Surrogate-model predictions

C [Fd-3m], Ga migration by the vacancy mechanism, diamond-cubic, on C's site, paired with a vacancy of C, charge -1 by ML-estimated HSE06 -> migration barrier 9.09 eV
zircon-type ZrSiO4, Ta on Zr's site next to a vacancy of Si by ML-HSE06 (remark: shallow levels aren't counted) -> ε(+1/0) referenced to the valence band edge 1.67 eV
monoclinic HfO2, first-neighbour pair formed by the Cu_Hf substitutional defect and the O interstitial by estimated HSE06 -> charge-neutral pair binding energy 1.54 eV
4H-SiC [P63mc], Cl_i interstitial paired with a H interstitial by ML-HSE06 -> binding energy, neutral complex from neutral partners 3.42 eV
BeO [P63mc], vacancy-mediated F diffusion, wurtzite, on O's site, paired with a vacancy of O, charge +1 by ML-estimated r2SCAN -> migration enthalpy 4.63 eV
α-quartz SiO2, nearest-neighbour configuration of Sc on the Si sublattice and interstitial Cu by ML-estimated HSE06 -> binding energy at E_F = the conduction band's bottom -0.11 eV
fluorite CaF2, Ag_Ca-Sn_Ca complex by surrogate HSE06 -> binding energy (positive if they attract) (Ag_Ca(-1) + Sn_Ca(+2) → Ag_Ca–Sn_Ca(+1)) 1.03 eV
hexagonal La2O3 [P-3m1], Mg on La's site next to Zn on La's site by ML-estimated HSE06 (remark: shallow levels aren't counted) -> E(+1/0) − E_VBM 0.78 eV